ML estimates for known or invented materials (not calculations)

Calculations on the InxGa1−xAs (x = 0.5)/HgxMg1−xS (x = 0.6875) heterojunction (substrate: GaAs(001)) with ML-HSE06+SOC (remark: this method failed a lab check) yield a hole barrier from the first layer into the second of 1.08 eV. Calculations on the In0.25Al0.75As0.3125Sb0.6875/AlSb heterojunction (substrate: GaAs(110)) with ML-HSE06+SOC (remark: this method failed a lab check) yield a hole barrier from the first layer into the second of -0.05 eV. Calculations on the AlxGa1−xP (x = 0.8125)/AlAs heterojunction (substrate: GaAs(001)) with ML-HSE06+SOC (remark: this method failed a lab check) yield a hole barrier from the first layer into the second of -0.23 eV. With ML-HSE06+SOC, we obtain for the InxGa1−xAs (x = 0.5625)/In0.6875Al0.3125As0.75Sb0.25 heterojunction (substrate: GaSb(001)) (remark: this method failed a lab check) a hole barrier from the first layer into the second of 0.05 eV. With ML-HSE06+SOC, we obtain for AlAs0.4375P0.5625/In0.25Al0.75P on GaAs(001) (remark: this method failed a lab check) a hole barrier from the first layer into the second of 0.09 eV. With ML-HSE06+SOC, we obtain for the CdxMg1−xS (x = 0.25)/Al0.25Ga0.75As0.5625Sb0.4375 heterojunction (substrate: AlAs(001)) (remark: this method failed a lab check) a hole barrier from the first layer into the second of -2.49 eV. With ML-HSE06+SOC, we obtain for the In0.125Ga0.875As0.6875P0.3125/Al0.5625Ga0.4375As0.75P0.25 heterojunction (substrate: GaAs(110)) (remark: this method failed a lab check) a hole barrier from the first layer into the second of 0.30 eV. With ML-HSE06+SOC, we obtain for the InxGa1−xSb (x = 0.25)/InxAl1−xAs (x = 0.3125) heterojunction (substrate: InP(110)) (remark: this method failed a lab check) a hole barrier from the first layer into the second of 1.32 eV. With ML-HSE06+SOC, we obtain for the GaAs1−xSbx (x = 0.625)/AlAs1−xSbx (x = 0.75) heterojunction (substrate: CdSe0.6875Te0.3125(001)) (remark: this method failed a lab check) a hole barrier from the first layer into the second of 0.45 eV. Calculations on the In0.1875Ga0.8125As0.625Sb0.375/AlAs1−xSbx (x = 0.5625) heterojunction (substrate: In0.875Al0.125As(001)) with ML-HSE06+SOC (remark: this method failed a lab check) yield a hole barrier from the first layer into the second of 0.42 eV. Calculations on Ge/GaAs0.5625Sb0.4375 on In0.125Al0.875As(001) with ML-HSE06+SOC (remark: this method failed a lab check) yield a hole barrier from the first layer into the second of 0.10 eV. With ML-HSE06+SOC, we obtain for the AlxGa1−xP (x = 0.8125)/GaP heterojunction (substrate: Al0.125Ga0.875P(001)) (remark: this method failed a lab check) a hole barrier from the first layer into the second of -0.49 eV. Calculations on the GaAs1−xSbx (x = 0.25)/Al0.375Ga0.625As0.6875P0.3125 heterojunction (substrate: GaAs(001)) with ML-HSE06+SOC (remark: this method failed a lab check) yield a hole barrier from the first layer into the second of 0.71 eV. With ML-HSE06+SOC, we obtain for the GaP1−xSbx (x = 0.625)/GaAs heterojunction (substrate: InP(001)) (remark: this method failed a lab check) a hole barrier from the first layer into the second of 0.22 eV. Calculations on the InxGa1−xP (x = 0.25)/AlAs1−xPx (x = 0.4375) heterojunction (substrate: AlAs(001)) with ML-HSE06+SOC (remark: this method failed a lab check) yield a hole barrier from the first layer into the second of 0.33 eV. Calculations on the In0.125Ga0.875As0.1875Sb0.8125/GaP heterojunction (substrate: AlSb(001)) with ML-HSE06+SOC (remark: this method failed a lab check) yield a hole barrier from the first layer into the second of 0.33 eV. With ML-HSE06+SOC, we obtain for the Ge/In0.125Ga0.875As0.6875Sb0.3125 heterojunction (substrate: GaAs(110)) (remark: this method failed a lab check) a hole barrier from the first layer into the second of 0.05 eV. With ML-HSE06+SOC, we obtain for Si0.0625Ge0.9375/ZnS0.3125Se0.625Te0.0625 on Si0.75Ge0.25(001) (remark: this method failed a lab check) a hole barrier from the first layer into the second of 1.46 eV. Calculations on the AlxGa1−xSb (x = 0.25)/In0.75Al0.25As0.6875P0.3125 heterojunction (substrate: GaSb(001)) with ML-HSE06+SOC (remark: this method failed a lab check) yield a hole barrier from the first layer into the second of 0.58 eV. With ML-HSE06+SOC, we obtain for the InxGa1−xN (x = 0.25)/In0.0625Al0.1875Ga0.75N heterojunction (substrate: AlN(0001)) (remark: this method failed a lab check) a hole barrier from the first layer into the second of 0.38 eV. With ML-HSE06+SOC, we obtain for the In0.625Al0.375As0.5P0.5/In0.6875Al0.1875Ga0.125As0.5P0.5 heterojunction (substrate: Zn0.5625Mg0.4375Se(001)) (remark: this method failed a lab check) a hole barrier from the first layer into the second of -0.12 eV. Calculations on the InxAl1−xAs (x = 0.75)/Al0.125Ga0.875As0.8125Sb0.1875 heterojunction (substrate: InP(001)) with ML-HSE06+SOC (remark: this method failed a lab check) yield a hole barrier from the first layer into the second of -0.28 eV. Calculations on In0.0625Al0.75Ga0.1875N/GaN on Al0.375Ga0.625N(0001) with ML-HSE06+SOC (remark: this method failed a lab check) yield a hole barrier from the first layer into the second of -0.50 eV. With ML-HSE06+SOC, we obtain for the ZnxCd1−xSe (x = 0.5)/Si1−xGex (x = 0.5625) heterojunction (substrate: In0.3125Al0.25Ga0.4375As(110)) (remark: this method failed a lab check) a hole barrier from the first layer into the second of -1.21 eV.